Machine-learning estimates, not calculations

wurtzite AlN, Y on Al's site next to interstitial O; ML-estimated HSE06; fixed-charge binding energy for Y_Al(0) + O_i(0) → Y_Al–O_i(0) 0.57 eV
θ-Al2O3, extra, interstitial K atom beside a W_Al substitution; ML-estimated HSE06; stabilization energy of the pair in W_Al(0) + K_i(+1) → W_Al–K_i(+1) 0.29 eV
zinc-blende ZnSe, nearest-neighbour pair of the W_Zn substitutional defect and the Y_Zn substitutional defect; ML-estimated HSE06 (remark: shallow levels aren't counted); E_C − ε(+2/+1) 1.2 eV
zinc-blende GaP, nearest-neighbor pair of a S atom occupying a P site and substitutional Be on the Ga sublattice; ML-predicted HSE06; binding energy with the Fermi level at the valence band's top 0.63 eV
monoclinic ZrO2, Mo at a Zr site next to S at an O site; estimated HSE06 (remark: shallow levels aren't counted); transition level for +8/+6 relative to the VBM 0.61 eV
zinc-blende BAs, Sc_B-Si_B complex; surrogate HSE06; association energy for Sc_B(0) + Si_B(+1) → Sc_B–Si_B(+1) 0.02 eV
germanium, nearest-neighbour configuration of the Be_i defect and Li at an interstitial site; surrogate HSE06; binding energy when E_F lies at the conduction band's bottom 0.51 eV
bulk hexagonal BN, Ni_i defect paired with the O-on-N substitution at nearest-neighbour distance; estimated HSE06 (remark: shallow levels aren't counted); E(+2/+1) − E_VBM 0.47 eV
cuprite Cu2O, Al_Cu substitution paired with an extra, interstitial C atom; ML-estimated HSE06; binding energy (Fermi level at mid-gap) 1.55 eV
Y2O3 (Ia-3), interstitial N in the -1 charge state, bixbyite; ML-estimated r2SCAN; long-range migration barrier 1.48 eV
diamond (C), first-neighbour pair formed by Y substituting for C and the P-on-C substitution; ML-estimated HSE06; fixed-charge binding energy for P_C(+1) + Y_C(-1) → P_C–Y_C(0) 0.21 eV
bixbyite In2O3 (Ia-3), interstitial Na beside a Mn_i interstitial; ML-estimated HSE06 (remark: shallow levels aren't counted); +3/+2 charge-state transition energy above the VBM 1.59 eV